Machine-learning estimates, not calculations

Calculations on Fm-3m ZrO$_{2}$(111) on top of R-3m Bi$_{2}$Se$_{3}$(0001) with surrogate r²SCAN+rVV10 yield a W$_{sep}$ of 0.26 J/m².
Calculations on P2$_{1}$2$_{1}$2 Pd$_{7}$Se$_{4}$(110) on top of F-43m BP(111)A with surrogate r²SCAN+rVV10 (remark: this method failed a lab check: work of separation) yield a W$_{sep}$ of 2.57 J/m².
With surrogate r²SCAN+rVV10, we obtain for Pm-3m Cu3Au(100) on Pnma PtSi(100) a W$_{sep}$ of 3.23 J/m².
Calculations on Fm-3m ZrN(100) on top of R-3m Bi$_{4}$Te$_{3}$(01-15) with surrogate r²SCAN+rVV10 (remark: this method failed a lab check: work of separation) yield a W$_{sep}$ of 1.28 J/m².